Task: estimate the ML-r2SCAN+rVV10 with HSE06 band edges result for Fm-3m Cu(100) on Pm-3m CsAu(110) (remark: this method failed a lab check).
Answer: electron barrier -0.04 eV

Q: What does ML-DFT-HSE06 give for LiLuMo3O8 (P21/c)?
A: The energy of formation is -2.31 eV per atom.

Q: What does ML-DFT-r2SCAN give for B2 Ir1 N2 Ru1 Y2 (P-4m2, No. 115)?
A: The bulk modulus is 215 GPa.

Q: What does ML-DFT-r2SCAN give for Nb1 Ni1 Y1(102) surface (P42/mmc, No. 131)?
A: The work function is 3.48 eV.

Task: estimate the ML-DFT-r2SCAN result for the (3-2-11) surface of Ni8SiP2 (P-3).
Answer: adsorption energy of H by r2SCAN -0.78 eV

Task: estimate the ML-DFT-r2SCAN result for a Ti3Pb/SiO2 gate stack (remark: a learned potential made the glass; this method failed a lab check).
Answer: effective work function 4.08 eV

Q: What does ML-HSE06 with spin-orbit coupling where it matters, over all directions give for Cd8 S5 Se5 Zn2 (F222, No. 22) (carriers: electrons)?
A: The mean electron mass is 0.151 electron masses.

Q: What does ML-DFT-r2SCAN give for a neutral O vacancy in K2TaNbO6 (Amm2) (O-rich)?
A: The defect formation energy is 5.42 eV.

Task: estimate the ML-r2SCAN+rVV10 result for a neutral Te vacancy in Hg4 Se4 Te1 Zn1 (I-4m2, No. 119) (Te-rich).
Answer: defect formation energy 1.30 eV

Q: What does ML-r2SCAN+rVV10 give for Ag4 Br6 Ca8 Cl16 Pb1 (Cmc21, No. 36)?
A: The mean electron mass is 1.33 electron masses.

Task: estimate the ML-DFT-r2SCAN result for Cu1 H16 K15 O64 Zr8 (C2, No. 5).
Answer: energy of formation -1.70 eV per atom

Q: What does ML-r2SCAN+rVV10 with HSE06 band edges give for F-43m InP(100) on P-4m2 InGaSb2(001) [zincblende (100)]?
A: The valence offset (film less substrate) is -0.93 eV.

Q: What does ML-DFT-r2SCAN give for a neutral Se vacancy in Cd1 Cu2 Ge1 Se4 (Pmn21, No. 31) (Se-rich)?
A: The defect formation energy is 2.03 eV.

Task: estimate the ML-r2SCAN+rVV10 result for ML ZrNCl contacted by Os(0001).
Answer: unrelaxed work of separation 0.36 J/m²

Task: estimate the ML-DD-RSH-CAM result for an As vacancy in As6 Mg3 Si5 (R3, No. 146) (remark: further charges may be stable).
Answer: transition level above valence band (+1/0) 0.79 eV

Q: What does ML-DFT-r2SCAN give for lanthanum in nickel at 600 K?
A: The free energy of segregation to grain boundaries is -2.20 eV.

Task: estimate the ML-DFT-r2SCAN result for Nd2 S2 Te1 (P-421m, No. 113).
Answer: shear modulus 31.3 GPa

Task: estimate the ML-r2SCAN+rVV10 result for Ti(0001) on BaO(110) (rock salt structure) (remark: this method failed a lab check).
Answer: work of separation 2.23 J/m²

Task: estimate the ML-r2SCAN+rVV10 result for a neutral O vacancy in Ge3OSe2 (P-3m1) (O-rich).
Answer: defect formation energy 3.15 eV

Task: estimate the ML-DFT-r2SCAN result for B3 Ba2 C2 Os2 Sc1(10-10) surface (P63/mmc, No. 194).
Answer: surface energy 0.95 J/m²

Q: What does ML-r2SCANh give for Ge15 Pt1 Se8 Te8 (P1, No. 1)?
A: The estimated band gap is 0.61 eV.

Q: What does ML-DFT-r2SCAN give for Co1 Ru1 Si2 Sr1 (I-4m2, No. 119)?
A: The bulk modulus is 87 GPa.

Task: estimate the ML-r2SCAN with HSE06's shift result for Ge0.52S0.29Se0.19 glass (remark: a learned potential made the glass; this method failed a lab check).
Answer: estimated Tauc gap 0.80 eV

Task: estimate the ML-r2SCAN+rVV10 result for Zr0.47La0.4Ta0.13O1.86 glass (remark: a learned potential made the glass).
Answer: Young's modulus 105 GPa